These calculated values have been blurred a little, so none is exact

| compound | symmetry | system | theory | remark | result |
|---|---|---|---|---|---|
| diamond cubic Si | - | Ga at a site normally held by Si paired with Al substituting for Si at nearest-neighbour distance | approximate HSE06 | - | fixed-charge binding energy for Al_Si(-1) + Ga_Si(-1) → Al_Si–Ga_Si(-2) -0.48 eV |
| corundum (Al2O3) | - | zinc substituting for aluminum next to a missing oxygen atom | approximate HSE06 | - | binding energy of the pair in charge state 0 1.24 eV |
| monoclinic ZrO2 | - | nearest-neighbour configuration of a single Cl atom replacing O and a vacancy left by a missing O atom | approximate HSE06 | - | binding energy of the complex formed via Cl_O(-1) + v_O(-1) → Cl_O–v_O(-2) 0.28 eV |
| polar orthorhombic HfO2 | - | C on O's site next to Si on Hf's site | approximate HSE06 | some electrons of C_O–Si_Hf(-4) may be the host's own | position of the -2/-4 level above the VBM 5.47 eV |
| wurtzite GaN | - | C_N substitution next to Ca at a Ga site | approximate HSE06 | C_N–Ca_Ga(+4) may not be converged; the host may rearrange around C_N(+3) | complex binding energy, C_N(+3) + Ca_Ga(+1) → C_N–Ca_Ga(+4) 3.68 eV |
| 4H-SiC | P63mc | B on C's site next to interstitial O | approximate HSE06 | - | charge-conserving binding energy for B_C(+1) + O_i(+1) → B_C–O_i(+2) 3.33 eV |
| cubic BN | - | B vacancy next to the Be-on-B substitution | approximate HSE06 | Be_B–v_B(-3) may not be converged; Be_B–v_B can rearrange into a lower defect | (-2/-3) level measured from the valence band maximum 3.61 eV |
| hafnon, HfSiO4 | - | +3 state of Mn in interstitial configuration, unpaired electrons: 4 | approximate r2SCAN | - | migration barrier (along [0 0 1]) 0.27 eV |
| wurtzite AlN | - | Al-site La with an adjacent Al vacancy, q = -3 | approximate r2SCAN | - | migration energy (within the (0 0 1) plane) 3.2 eV |